{"compound": "tetragonal Si3Ge(110) [diamond structure (100)]/rhombohedral MoS2(0001)", "method": "ML-r2SCAN+rVV10 with HSE06 band edges", "conduction band lineup (Si3Ge measured from MoS2) [eV]": -0.15}
{"compound": "LaPHSe3", "space_group": "C2/m", "method": "ML-r2SCAN+rVV10", "splitting of the top two valence bands [eV]": 0.202}
{"compound": "DyMoO4F", "space_group": "R3", "method": "ML-DFT (r2SCAN)", "splitting of the top two valence bands [eV]": 0.034}
{"compound": "BaRh2Zn2", "space_group": "I4/mmm", "method": "ML-DFT (r2SCAN)", "cell volume per atom [Å3/atom]": 19.8}
{"compound": "Na2OsCl4F2", "space_group": "I4/mmm", "method": "ML-DFT (r2SCAN)", "vibrational Helmholtz free energy at 200 K [meV atom⁻¹]": 10.0}
{"compound": "SrMg4Ga2Pd", "space_group": "C2/m", "method": "ML-DFT (r2SCAN)", "density of electronic states at εF [per eV per atom]": 0.405}
{"compound": "SrYAgSe2S", "space_group": "Cmcm", "method": "ML-r2SCAN+rVV10 shifted to the HSE06 gap", "direct absorption coefficient at 589 nm [per μm]": 0.0}
{"compound": "BaZnVF6", "space_group": "C2/c", "method": "ML-r2SCAN+U", "energy of the lowest non-ferromagnetic order relative to the ferromagnetic state [meV per magnetic atom]": -1}
{"compound": "Mn6CrO7", "space_group": "P4_2/mmc", "method": "ML-r2SCAN+U shifted to the HSE06 gap", "refractive index at 589 nm (E ⊥ c)": 2.28}
{"compound": "Tl3Mo2Cl9", "space_group": "P63/mmc", "method": "ML-r2SCAN+U+rVV10", "vibrational Helmholtz free energy at 200 K [meV atom⁻¹]": -11.5}
{"compound": "CdCaO2", "space_group": "P-4m2", "method": "ML-DFT (r2SCAN)", "frequency of the most intense IR-active phonon [cm⁻¹]": 346}
{"compound": "Lu4Pd2Ga5", "space_group": "P2/m", "method": "ML-DFT (r2SCAN)", "small-sphere absorption in water over the 400–700 nm range [μm²/μm³]": 19.3}